Output of a DFT surrogate for possibly hypothetical materials (not first-principles results)

Ge1 Mg1 O6 Y2 (space group Pmc2₁)
functional: ML-r²SCAN + SOC
conduction-band spin splitting: 0.0 meV

Pb1 Pt1 S1 (space group P2₁3)
functional: ML-r2SCAN
n-type DOS effective mass: 2.18 m_e

B1 Ce1 Lu1 O5 (space group P3₁)
functional: ML-r²SCAN+U and HSE06
hydrostatic d coefficient magnitude: 2.76 pC/N

AlZn4Ag4Au6 (space group Cccm)
functional: ML-r2SCAN
unscreened free-electron (Drude) plasma energy: 7.00 eV